Machine-learning estimates for real and hypothetical materials

We ran ML-r²SCAN on tetragonal ScZr3Al4 [#123] and found that its elastic constant C13 is 85 GPa.